# Learned estimates of DFT results for possibly hypothetical materials

When Cd and Li on each other's sites in Li4CdO3 in R-3m (charge: 0) is calculated with ML-r2SCAN meta-GGA, the energy to exchange two nearby atoms is 1.0 eV. We ran ML-r2SCAN meta-GGA on the P_S + S_P antisite pair in Ag₃PS₄ (silver thiophosphate) in Pmn2₁, No. 31 (charge: 0) and found that its energy to exchange two nearby atoms is 3.8 eV. When the B_Os + Os_B antisite pair in manganese osmium boride (MnOs₂B₂) in P3̄m1, No. 164 (charge: 0) is calculated with ML-r2SCAN meta-GGA, the energy to exchange two nearby atoms is 4.1 eV. When the Al_Sr + Sr_Al antisite pair in strontium aluminum oxide (Sr₄Al₆O₁₃) in I4̄3m, No. 217 (charge: 0) is calculated with ML-r2SCAN meta-GGA, the energy to exchange two nearby atoms is 3.9 eV. We ran ML-r2SCAN meta-GGA on the Ge_Mn + Mn_Ge antisite pair in Mn₂HfGe₄O₁₂ in P4/nbm, No. 125 (charge: 0) and found that its energy to exchange two nearby atoms is 2.0 eV. We ran ML-r2SCAN meta-GGA on Zr and Nb on each other's sites in ZrNb6In in Cmcm (charge: 0) and found that its energy to exchange two nearby atoms is -0.1 eV. When Si and Ba on each other's sites in BaCaSi4O10 in P4/ncc (charge: 0) is calculated with ML-r2SCAN meta-GGA, the energy to exchange two nearby atoms is 7.6 eV. When the Sr_Ni + Ni_Sr antisite pair in strontium nickel phosphide (SrNi₂P₂) in I4/mmm, No. 139 (charge: 0) is calculated with ML-r2SCAN meta-GGA, the energy to exchange two nearby atoms is 5.5 eV. We ran ML-r2SCAN meta-GGA on the Mn_Ni + Ni_Mn antisite pair in intermetallic ZrMnNi in Amm2, No. 38 (charge: 0) and found that its energy to exchange two nearby atoms is 0.4 eV. When the Hf_N + N_Hf antisite pair in HfTiCN in P4/nmm, No. 129 (charge: 0) is calculated with ML-r2SCAN meta-GGA, the energy to exchange two nearby atoms is 11.0 eV. When the Zn_Pt + Pt_Zn antisite pair in zinc platinum fluoride (ZnPtF₆) in P1̄, No. 2 (charge: 0) is calculated with ML-r2SCAN meta-GGA, the energy to exchange two nearby atoms is 2.1 eV. When the Pt_S + S_Pt antisite pair in PtS₂ (platinum disulfide) in P3̄m1, No. 164 (charge: 0) is calculated with ML-r2SCAN+rVV10, the energy to exchange two nearby atoms is 3.6 eV.